Surrogate-model predictions

rutile GeO2 (P42/mnm), Ti on Ge's site next to interstitial C; ML-HSE06; binding energy (positive if they attract) (Ti_Ge(0) + C_i(+1) → Ti_Ge–C_i(+1)) 0.27 eV
monoclinic HfO2 (P21/c), B on Hf's site next to C on O's site; ML-HSE06 (remark: shallow levels aren't counted); transition level above valence band (+1/-3) 3.73 eV
diamond cubic Si (Fd-3m), Se on Si's site next to interstitial Co; surrogate HSE06 (remark: shallow levels aren't counted); transition level above valence band (+1/0) 1.02 eV
hexagonal lanthanum(III) oxide, P_O-N_O complex; ML-predicted HSE06; binding energy (positive if they attract) (N_O(-1) + P_O(+1) → N_O–P_O(0)) 1.24 eV
zircon-type hafnium orthosilicate, Ta_Hf-In_Si complex; estimated HSE06 (remark: shallow levels aren't counted); transition level below conduction band (-2/-3) 0.38 eV
HfZrO4 (Pc), Sr on Hf's site next to interstitial Mn, an ordered alloy; surrogate HSE06 (remark: shallow levels aren't counted); transition level above valence band (+4/+3) 0.9 eV
zinc-blende GaAs (F-43m), La on Ga's site next to interstitial H; ML-estimated HSE06 (remark: shallow levels aren't counted); transition level above valence band (+1/-1) 0.94 eV
4H-carborundum, Te_C-C_Si complex; surrogate HSE06; binding energy (positive if they attract) (C_Si(0) + Te_C(0) → C_Si–Te_C(0)) 2.16 eV
hexagonal boron nitride, N_i-Ge_B complex; estimated HSE06 (remark: shallow levels aren't counted); transition level above valence band (0/-1) 3.33 eV
cubic AlAs (aluminium arsenide) (#216), O_i migration, zinc-blende, doubly negative; estimated r²SCAN; migration barrier 2.09 eV
beta-gallia, La_Ga-Al_Ga complex; ML-HSE06; binding energy (positive if they attract) (Al_Ga(0) + La_Ga(+1) → Al_Ga–La_Ga(+1)) 0.11 eV
beta-trisilicon tetranitride (#176), Ga_Si-Ag_Si complex; ML-predicted HSE06 (remark: shallow levels aren't counted); transition level above valence band (+1/0) 0.03 eV
cubic GaSb (gallium(III) antimonide) (#216), Br_i migration, zinc-blende, singly positive; ML-estimated r²SCAN; migration barrier 1.06 eV
zinc-blende Si0.5Ge0.5 (#216), K_Ge-As_Si complex, ordered alloy structure; estimated HSE06; binding energy (positive if they attract) (between neutral defects) 1.72 eV
sapphire (aluminium oxide), Co_i-V_Al complex; ML-estimated HSE06 (remark: shallow levels aren't counted); transition level above valence band (-1/-2) 4.8 eV
cubic ZnS (zinc(II) sulfide) (#216), W_i migration, zinc-blende, singly positive; ML-estimated r²SCAN; migration barrier 1.04 eV